Estimates for ideal, clean interfaces

* CuPd(110) coating on Ti-ended PbTiO3(100): ML-r2SCAN+rVV10 (remark: this method failed a lab check: a work of adhesion's change between two substrates) work of separation 1.35 J/m²
* P21212 Pd7Se4(110) on Cmcm KCuO2(010): ML-r2SCAN+rVV10 (remark: this method failed a lab check: work of separation) work of separation 0.62 J/m²